Estimated by a model fitted to DFT

{"compound": "orthorhombic NiSi", "system": "Ga on Ni moving with a neighbouring V_Ni", "method": "surrogate r2SCAN", "diffusion barrier [eV]": 2.48}
{"compound": "alpha-quartz GeO2", "space_group": "P3121", "system": "nearest-neighbour configuration of one S atom in place of a host O atom and substitutional Y on the Ge site", "method": "ML-HSE06", "stabilization energy of the pair in S_O(+1) + Y_Ge(0) → S_O–Y_Ge(+1) [eV]": 2.37}
{"compound": "c-BN", "system": "nearest-neighbor pair of lanthanum on the boron site and carbon replacing a nitrogen atom", "method": "ML-predicted HSE06", "remark": "shallow levels aren't counted", "transition level above valence band (+3/+2) [eV]": 0.16}
{"compound": "4H-SiC", "system": "Pd atom occupying a C site beside O on the C site", "method": "ML-estimated HSE06", "remark": "shallow levels aren't counted", "-1/-2 level, VBM-referenced [eV]": 3}
{"compound": "diamond (C)", "system": "complex of substitutional Sb on the C sublattice and a Cl_i interstitial", "method": "ML-estimated HSE06", "remark": "shallow levels aren't counted", "thermodynamic +1/0 level above the valence band [eV]": 3.03}
{"compound": "alpha-SnO", "system": "Na substituting for Sn and substitutional Si on the Sn site side by side", "method": "surrogate HSE06", "binding energy (positive if they attract) (Na_Sn(-1) + Si_Sn(0) → Na_Sn–Si_Sn(-1)) [eV]": 0.2}
{"compound": "hafnon, HfSiO4", "system": "substitutional Ni on the Hf site and the V_O defect side by side", "method": "ML-predicted HSE06", "binding energy (positive if they attract) (Fermi level at mid-gap) [eV]": 2.08}
{"compound": "β-Ga2O3", "space_group": "C2/m", "system": "F_O-Se_O pair", "method": "ML-estimated HSE06", "defect-pair binding energy for F_O(+1) + Se_O(+2) → F_O–Se_O(+3) [eV]": -0.48}
{"compound": "hexagonal GaN", "system": "nearest-neighbour pair of a single Fe atom replacing Ga and a single Ta atom replacing Ga", "method": "ML-predicted HSE06", "remark": "shallow levels aren't counted", "+1/0 charge-state transition energy above the VBM [eV]": 2.74}
{"compound": "orthorhombic Si2N2O", "system": "Hf_Si-Te_N complex", "method": "estimated HSE06", "remark": "shallow levels aren't counted", "thermodynamic +2/+1 level above the valence band [eV]": 0.71}
{"compound": "bixbyite Sc2O3", "system": "Sr on Sc's site next to interstitial Cr", "method": "estimated HSE06", "binding energy (positive if they attract) (Sr_Sc(-1) + Cr_i(-1) → Sr_Sc–Cr_i(-2)) [eV]": 0}
{"compound": "monoclinic ZrO2", "system": "nearest-neighbour configuration of Si on the O sublattice and Ti at a site normally held by Zr", "method": "ML-predicted HSE06", "binding energy (positive if they attract) (Fermi level at the conduction band's bottom) [eV]": 0}
{"compound": "wurtzite BeO", "system": "0 state of Pd on interstitial sites", "method": "ML-estimated r2SCAN", "rate-limiting migration barrier [eV]": 0.77}
{"compound": "wurtzite AlN", "space_group": "P63mc", "system": "substitutional Mn on the Al site adjacent to one Zn atom in place of a host Al atom", "method": "ML-HSE06", "remark": "shallow levels aren't counted", "energy of the -1/-2 transition above the valence band top [eV]": 3.01}
{"compound": "β-Si3N4", "system": "complex of one Mg atom in place of a host Si atom and the Cr interstitial at nearest-neighbour separation", "method": "ML-HSE06", "binding energy of the complex formed via Mg_Si(-2) + Cr_i(+1) → Mg_Si–Cr_i(-1) [eV]": 1.86}
{"compound": "HfZrO4", "space_group": "Pc", "system": "complex of a Li atom occupying a Zr site and Ta at a Hf site, an ordered alloy", "method": "surrogate HSE06", "fixed-charge binding energy for Li_Zr(-3) + Ta_Hf(-1) → Li_Zr–Ta_Hf(-4) [eV]": -0.19}
{"compound": "zinc-blende ZnSe", "space_group": "F-43m", "system": "1NN complex of the V_Se defect with one In atom in place of a host Zn atom", "method": "estimated HSE06", "fixed-charge binding energy (q = +1) [eV]": 0.71}
{"compound": "zinc-blende GaAs", "system": "complex of a C atom occupying an As site and Ni in place of one Ga atom", "method": "ML-estimated HSE06", "energy lowering upon pairing, C_As(-1) + Ni_Ga(0) → C_As–Ni_Ga(-1) [eV]": -0.11}
{"compound": "MgO", "space_group": "Fm-3m", "system": "nearest-neighbor pair of interstitial F and Te substituting for O", "method": "ML-HSE06", "remark": "shallow levels aren't counted", "(+1/0) level measured from the valence band maximum [eV]": 2.24}
{"compound": "Rh", "system": "Ge_Rh–V_Rh complex, fcc", "method": "ML-estimated r2SCAN", "diffusion barrier [eV]": 1.51}
{"compound": "germanium", "system": "Ti_Ge substitutional defect paired with the F_i defect at nearest-neighbour distance", "method": "ML-predicted HSE06", "Fermi-level-dependent binding energy at the conduction band's bottom [eV]": 0.5}
{"compound": "cuprite Cu2O", "system": "nearest-neighbor pair of In on the Cu site and a Cl atom occupying an O site", "method": "estimated HSE06", "E_B (neutral) [eV]": -0.56}
{"compound": "m-HfO2", "system": "nearest-neighbour pair of substitutional Be on the Hf site and one Cu atom in place of a host Hf atom", "method": "ML-estimated HSE06", "binding energy of the complex formed via Be_Hf(0) + Cu_Hf(-1) → Be_Hf–Cu_Hf(-1) [eV]": 1.5}
{"compound": "rhombohedral LaAlO3", "system": "nearest-neighbour pair of substitutional S on the O site and the N_O substitutional defect", "method": "ML-estimated HSE06", "binding energy when E_F lies at the valence band's top [eV]": -1.61}
{"compound": "Al2O3", "system": "vacancy-mediated Ta_Al (V_Al partner) [-1], θ-phase", "method": "ML-predicted HSE06", "migration barrier [eV]": 2.84}
{"compound": "B4 ZnO", "system": "beryllium in place of one zinc atom paired with fluorine in place of one oxygen atom", "method": "ML-predicted HSE06", "neutral binding energy [eV]": 0.21}
{"compound": "AlAs", "space_group": "F-43m", "system": "S migration by the vacancy mechanism, zinc-blende, on As's site, paired with a vacancy of As, charge 0", "method": "ML-predicted r2SCAN", "energy barrier for diffusion (excluding formation) [eV]": 2.54}
{"compound": "zinc-blende ZnTe", "system": "B on Zn's site next to Si on Zn's site", "method": "ML-predicted HSE06", "remark": "shallow levels aren't counted", "thermodynamic charge transition level (+3/+1) from the valence band [eV]": 0.87}
{"compound": "zircon, ZrSiO4", "system": "strontium in place of one silicon atom next to interstitial copper", "method": "surrogate HSE06", "remark": "shallow levels aren't counted", "transition level above valence band (0/-1) [eV]": 3.16}
{"compound": "YOF", "space_group": "R-3m", "system": "Pd migration by the interstitial mechanism, rhombohedral, charge 0", "method": "ML-predicted HSE06", "migration enthalpy [eV]": 1.29}
{"compound": "CuAu-I ordered InGaAs2", "space_group": "P-4m2", "system": "nearest-neighbor pair of tungsten at an indium site and beryllium at an indium site, an ordered alloy", "method": "ML-predicted HSE06", "remark": "shallow levels aren't counted", "transition level for +1/0 relative to the VBM [eV]": 0.5}
{"compound": "SnO2", "system": "Ge(i) with charge +2, rutile", "method": "ML-r2SCAN", "long-range migration barrier [eV]": 1.09}